Machine-learning estimates, not calculations

Compound; Symmetry; Case; Functional; Remark; Result
bulk 2H-tungsten disulfide; -; vanadium interstitial migration, triply positive; ML-predicted r²SCAN; -; migration barrier 1.31 eV
monoclinic HfO2; -; one Se atom in place of a host O atom with an interstitial Li atom as its nearest neighbour; surrogate HSE06; -; E_B (neutral) 0.29 eV
bixbyite In2O3; -; Zr at a site normally held by In directly beside the B-on-In substitution; surrogate HSE06; -; binding energy (positive if they attract) (between neutral defects) 0.19 eV
zinc-blende InP; -; F on P's site next to S on P's site; ML-predicted HSE06; -; fixed-charge binding energy (q = +3) -0.4 eV
c-Si; -; 1NN complex of the As_Si substitutional defect with the Pd-on-Si substitution; ML-HSE06; -; complex binding energy for total charge 0 0.77 eV
α-Al2O3; -; Te on O's site next to Zr on Al's site; estimated HSE06; -; binding energy of the pair in charge state -2 1.02 eV
C; Fd-3m; Si migration by the interstitial mechanism, diamond-cubic, charge +2; ML-estimated r2SCAN; -; migration barrier 2.06 eV
α-quartz SiO2; -; +1 state of the interstitial Br atom; estimated HSE06; -; migration barrier 0.56 eV
zincite (ZnO); -; nearest-neighbor pair of niobium on the zinc site and substitutional sodium on the zinc sublattice; surrogate HSE06; -; energy gain upon Na_Zn(-1) + Nb_Zn(+3) → Na_Zn–Nb_Zn(+2) 1.47 eV
rutile SnO2; -; B-on-Sn substitution directly beside the Cu interstitial; ML-predicted HSE06; -; binding energy, neutral complex from neutral partners 3.57 eV
zinc-blende GaP; F-43m; C_P-Fe_Ga complex; surrogate HSE06; -; binding energy for C_P(-1) + Fe_Ga(0) + h⁺ → C_P–Fe_Ga(0) 0.24 eV
InGaZnO4; P2/m; Ag on Ga's site next to a vacancy of Zn, an ordered alloy; surrogate HSE06; shallow levels aren't counted; ε(+1/0) − E_V 0.69 eV